Rough figures, taken from calculations and perturbed at random.

For the transition level above valence band (+1/0) for a C-on-Ga substitution complexed with a Zn-on-Ga substitution in gallium nitride (GaN), the approximate hybrid DFT (HSE06) value is 1.12 eV.
The value we adopt for the approximate DFT (r2SCAN) segregation energy (from the interior of Si0.5Ge0.5) of Be_Ge or Be_Si at the Si0.5Ge0.5/Si(001) interface (sheet concentration of 1.69×10¹⁴ atoms/cm²) (remark: the alloy is an ordered stand-in) is 0.07 eV.
Property: migration barrier (in all three dimensions); system: interstitial Sb diffusion in indium oxide (In2O3) (Ia-3, #206, bixbyite, +5 charge state) (remark: In r2SCAN a form with the displaced host atom further from the guest, or the host further rearranged, lies up to 1.4 eV below the lowest compact form); approximate DFT (r2SCAN) value: about 1.63 eV.
The approximate DFT (r2SCAN) number for the transition level above valence band (+1/0) of an Al vacancy in aluminum nitride (AlN) (remark: v_Al can rearrange into a lower defect) is about 0.4 eV.
With the approximate HSE06 with spin–orbit coupling functional, the electron barrier from the first layer into the second for the AlxGa1−xAs (x = 0.75)/InxGa1−xAs (x = 0.0625) heterojunction, (110) orientation, at the in-plane lattice constant of GaAs works out to about -0.27 eV.
Based on approximate hybrid DFT (HSE06), the transition level above valence band (0/-1) for an Y-on-Ti substitution in anatase TiO2 (I4_1/amd, #141) is estimated at 0.8 eV.
Our approximate r²SCAN+rVV10 estimate of the work of separation for ScAl3 (100)/SrAl4O7 (100) (remark: this method failed a lab check: work of separation) is about 0.54 J/m².
The binding energy (positive if they attract) (Fermi level at mid-gap) for a Ca-on-Al substitution complexed with an Y-on-Al substitution in alpha-Al2O3, according to approximate hybrid DFT (HSE06), is about 0.0 eV.
The table lists the approximate hybrid DFT (HSE06) binding energy (positive if they attract) (between neutral defects) for C on Ga's site next to a vacancy of N in wurtzite GaN (P63mc) (remark: C_Ga–v_N can rearrange into a lower defect) as 1.71 eV.
